# Values estimated by a neural network for real and hypothetical materials

[ML-HSE06 hybrid DFT] palladium(II) selenite in P21/m, substitutional Sb on the O site (remark: further charges may be stable): (0/-) acceptor level above the valence band = 1.7 eV
[ML-r2SCAN meta-GGA] TaPaAcNaO7 (201) in C2: surface energy γ = 1.0 J/m^2
[ML-r2SCAN meta-GGA] TiLiRbO3 in Cmcm: hole mass = 2.4 m_0
[ML-r2SCAN meta-GGA] HfPdF6 in P1: total (electronic + ionic) dielectric constant = 6.2
[ML-r2SCAN+rVV10] GaTi3Ca3Sb2 in Pc: K0 = 59 GPa
[ML-r2SCAN+rVV10, averaged at 300 K] Mg9Ta4H2PtO22 in P21/c: average effective mass of holes = 7 m_0
[ML-r2SCAN meta-GGA] CaSiF6·2H2O in P21/c: total (electronic + ionic) dielectric constant = 5.5
[ML-r2SCAN meta-GGA] Ni3Co5 in P31m: estimated band gap = 0.0 eV
[ML-r2SCAN+U+rVV10] TlInGaI3 in P21/m: average electron effective mass = 0.4 m_0
[ML-HSE06 hybrid DFT] K2Sr2MoO6 in C2/m: estimated band gap = 4.0 eV
[ML-r2SCAN with HSE06 band edges] Pt7FeN16 in R-3, Fe on the Pt site (remark: further charges may be stable): (+/0) donor level above the valence band = 0.4 eV
[ML-r2SCAN meta-GGA] Na2Mg17S18 in P-421m, temperature: 300: average lattice thermal conductivity κL at 300 K without isotope scattering (Boltzmann transport equation, r2SCAN) = 10 W/m·K